Machine-learning estimates, not calculations

## β-Ga2O3 [C2/m], 1NN complex of H at an interstitial site with Ti at a site normally held by Ga
ML-HSE06 results
binding energy (Fermi level at mid-gap): -0.39 eV

## diamond cubic Si [Fd-3m], complex of substitutional La on the Si site and P substituting for Si at nearest-neighbour separation
ML-predicted HSE06 results
binding energy (positive if they attract) (La_Si(+1) + P_Si(+1) → La_Si–P_Si(+2)): 0.54 eV

## monoclinic ZrO2, nearest-neighbour configuration of a single P atom replacing Zr and one Re atom in place of a host Zr atom
ML-predicted HSE06 results
binding energy (positive if they attract) (P_Zr(+1) + Re_Zr(+3) → P_Zr–Re_Zr(+4)): 0.39 eV

## wurtzite BeO, Ta on Be's site next to interstitial N
ML-estimated HSE06 results
charge-conserving binding energy for Ta_Be(+1) + N_i(-1) → Ta_Be–N_i(0): 2.61 eV

## 4H-SiC, Cu_i-K_i pair
ML-HSE06 results
energy released by the reaction Cu_i(+1) + K_i(+1) → Cu_i–K_i(+2): -0.15 eV

## alpha-CaF2, Te on the F site paired with interstitial Cu
ML-predicted HSE06 results
stabilization energy of the pair in Te_F(+2) + Cu_i(+2) → Te_F–Cu_i(+4): -0.58 eV

## wurtzite AlN [P63mc], complex of substitutional Sr on the Al sublattice and the Al vacancy
surrogate HSE06 results
neutral binding energy: 2.05 eV

## ferroelectric orthorhombic HfO2, complex of La in place of one Hf atom and a Ni interstitial
ML-estimated HSE06 results
binding energy (positive if they attract) (La_Hf(-1) + Ni_i(+2) → La_Hf–Ni_i(+1)): 0.61 eV

## zinc-blende ZnS, Ag on Zn's site next to Ta on Zn's site
ML-HSE06 results
binding energy of the complex formed via Ag_Zn(-1) + Ta_Zn(+1) → Ag_Zn–Ta_Zn(0): 0.51 eV

## wurtzite GaN, nearest-neighbour configuration of interstitial Ga and the P-on-Ga substitution
ML-predicted HSE06 results
neutral complex dissociation energy: 2.38 eV

## orthorhombic Si2N2O, B_Si-Ga_Si complex
estimated HSE06 results
energy gain upon B_Si(0) + Ga_Si(-1) → B_Si–Ga_Si(-1): 0.47 eV

## zinc-blende GaAs, Cd on Ga's site next to Si on Ga's site
surrogate HSE06 results
binding energy, neutral complex from neutral partners: 1.69 eV